Approximate values: calculated results with some random noise added.

In approximate r2SCAN, the lowest total energy found for defects 4.47 Å apart minus that of the nearest pair in the 0 charge state associated with Be on Ga's site next to Hf on Ga's site in beta-Ga2O3 (C2/m) is 0.32 eV.
If you need the conduction band offset of HfSeS with respect to Mo$_{0.25}$W$_{0.75}$Se$_{2}$ for a HfSeS/Mo$_{0.25}$W$_{0.75}$Se$_{2}$ van der Waals heterostructure, approximate r2SCAN+rVV10 with HSE06 band edges gives about -1.3 eV.
The approximate HSE06 + spin-orbit coupling data give the dopant segregation energy referenced to the bulk for the In_Ge defect with 5 Ti, 1 Ge and 3 Si neighbours in amorphous Ti$_{0.50}$(Si,Ge)0.50 at its contact with the Si$_{0.5}$Ge$_{0.5}$ substrate (site 17, wide sample 3) as about -0.2 eV.
For a WTeSe/MoTeSe van der Waals heterostructure, approximate r2SCAN+rVV10 with HSE06 band edges gives the conduction band offset of WTeSe with respect to MoTeSe as -0.1 eV.
Using approximate HSE06, we find that the E(0/-) - E$_{VBM}$ for As on B's site next to interstitial H in cubic BAs (F-43m) is about 1.8 eV.
Note on the $\mathrm{N_{S}}$–$\mathrm{N_{S}}$ complex in 2H-tungsten disulfide (remark: N_S–N_S(-2) has its parts in two layers): lowest total energy found for defects 4.44 Å apart minus that of the nearest pair in the -2 charge state with approximate r2SCAN is 0.4 eV.
Approximate r2SCAN puts the segregation energy E$_{seg}$ from the In$_{0.25}$Ga$_{0.75}$As interior for the Al-for-Ga or Al-for-In substitution at the heterointerface of In$_{0.25}$Ga$_{0.75}$As on (001)-oriented GaAs (0.78×10¹⁴ cm⁻²) at about 0.01 eV.
